Surrogate-model predictions

Within estimated HSE06, a single Hf atom replacing O immediately neighbouring a single Be interstitial in HfZrO4 in Pc (an ordered alloy) (remark: shallow levels aren't counted) is found to have a +2/0 level relative to the VBM of 4.05 eV. Within surrogate HSE06, the N_O-O_i complex in α-quartz SiO2 (remark: shallow levels aren't counted) is found to have a ε(-1/-3) above the valence band maximum of 6.1 eV. The nearest-neighbour configuration of the Cr interstitial and a vacancy left by a missing Ga atom in wurtzite GaN in P63mc was studied in estimated HSE06 (remark: shallow levels aren't counted), where its transition level above valence band (-1/-2) equals 3.12 eV. Within ML-estimated r2SCAN, interstitially diffusing Mo in charge state +4 in ZnO in P63mc (wurtzite) is found to have a diffusion barrier of 1.31 eV. Within ML-estimated HSE06, Te on O's site next to interstitial Cr in monoclinic ZrO2 is found to have an association energy for Te_O(0) + Cr_i(0) → Te_O–Cr_i(0) of 0.61 eV. Within ML-estimated r2SCAN, O-site Br with an adjacent O vacancy in the +3 charge state in ZrSiO4 in I41/amd (zircon-type) is found to have a migration barrier of 2.42 eV. Boron on the gallium site paired with substitutional zirconium on the gallium sublattice in β-Ga2O3 was studied in ML-estimated HSE06, where its binding energy for all-neutral constituents equals 0.19 eV. Diffusion of N-site vanadium via N vacancies in TiN in #225 (rock-salt) was studied in ML-DFT (r2SCAN), where its migration barrier equals 4.1 eV. Ba on Si's site next to Pd on Si's site in 4H-SiC in P63mc was studied in ML-estimated HSE06, where its binding energy (attraction positive) for Ba_Si(-1) + Pd_Si(-1) → Ba_Si–Pd_Si(-2) equals 0.22 eV. Within ML-estimated r2SCAN, the Se interstitial carrying total charge +1 in Si2N2O (orthorhombic) is found to have a hopping barrier for long-range diffusion of 0.73 eV. A complex of vanadium on the germanium site and gallium on the silicon site in zinc-blende Si$_{0.5}$Ge$_{0.5}$ (long-range-ordered alloy) was studied in estimated HSE06, where its binding energy (positive if they attract) (Ga_Si(-1) + vanadium_Ge(-1) → Ga_Si–vanadium_Ge(-2)) equals -0.28 eV. Substitutional Zr on the C sublattice beside Sn on the C site in diamond was studied in estimated HSE06, where its binding energy (attraction positive) for Sn_C(0) + Zr_C(+1) + h⁺ → Sn_C–Zr_C(+2) equals 1.45 eV.